# Values estimated by a neural network for possibly hypothetical materials (not calculations)

When trigonal CdTi7Mg6TeO22 in P-31c is calculated with ML-r²SCAN+U, the estimated energy gap including spin-orbit interaction is 0.95 eV.
When Pm-3n W(111) on Fm-3m BaS(100), fit 2 is calculated with ML-r²SCAN+rVV10, the shortest nearest-neighbour distance across the interface is 2.43 Å.
We ran ML-DFT-r2SCAN on hexagonal AlPtNb in P63/mmc and found that its reflectance at a wavelength of 450 nm is 55.0 %.
When trigonal copper diselenide (CuSe2) in P-3m1 is calculated with ML-r²SCAN+rVV10, the D(EF) is 0.488 per eV per atom.
We ran ML-DFT-r2SCAN on tetragonal PtPdMn6TiZr in P4/mmm and found that its cohesive energy of the solid is 4.32 eV atom⁻¹.
We ran ML-DFT-r2SCAN on cubic In2Ti6N in Fm-3m and found that its real part of the dielectric function at 633 nm is 4.6.
When trigonal Sr2SiGeSbP3 in P3121 is calculated with ML-DFT-r2SCAN, the (e31,f²/ε)_max is 1.00 GPa.
We ran ML-DFT-r2SCAN on Ca6In6NiPd in P1 and found that its abs. cross section per particle volume (small sphere in water, 700–1350 nm) is 5.03 μm²/μm³.
When hexagonal Ir2FeRe3 in P-6m2 is calculated with ML-DFT-r2SCAN, the binding energy per atom relative to free atoms (SOC included) is 6.61 eV atom⁻¹.
When β-Ga2O3(001) covered by IrO2 is calculated with ML-r²SCAN with HSE06 band edges (remark: this method failed a lab check), the p-SBH is 2.23 eV.
When cubic Tc2Ti4O in Fd-3m is calculated with ML-DFT-r2SCAN, the VLT (10 nm film) is 14.6 %.
We ran ML-DFT-r2SCAN on ReFeNi2 in Pmma and found that its spin polarisation at the Fermi level is -13 %.
When tetragonal Al2GeVO6 in I4mm is calculated with ML-r²SCAN+rVV10, the energetic preference for ferromagnetism over the lowest-lying alternative ordering is -102 meV per magnetic atom.
When SrSi2O5 in P-1 is calculated with ML-DFT-r2SCAN, the energy separation between the two lowest conduction bands is 1.30 eV.
We ran ML-DFT-r2SCAN on V4AsCSe2 in P2/m and found that its imaginary part of the interband dielectric function at 1 eV is 27.0.
We ran ML-r²SCAN shifted to the HSE06 gap with spin–orbit coupling on NaCsCaCl4 in Imma and found that its direct optical absorption onset E_onset at 1 μm⁻¹ is 6.35 eV.